A fitted model's guesses for known or invented materials (not simulated directly):

- CaY2Cu4Ga2 (space group C2/m), (10-1) surface: ML-GGA-PBEsol surface energy 1.18 J/m2
- SrAl₂O₄(001) (space group P2₁/c), from the bulk band edges: ML-HSE ionization energy 7.47 eV
- RaSiO₃ (space group P6₃/mmc): ML-r²SCAN hole mass 1.78 m_e
- Sc₃Ti₃N₅(010) (space group C2/m): ML-r²SCAN surface energy 1.47 J/m2
- amorphous SiO₂ covered by Sn₃Zn: ML-r²SCAN (remark: a learned potential made the glass; this method failed a lab check) effective work function 4.16 eV
- Al₂InTe₃As₅ (space group I-4m2): ML-HSE estimated band gap 1.02 eV
- CuZn(110)/rutile-type OsO₂(101) interface: ML-r2SCAN+rVV10 (remark: this method failed a lab check) work of separation 1.88 J/m²
- Y₃Sn₄P₄ (space group Immm): ML-r²SCAN shear modulus 34.6 GPa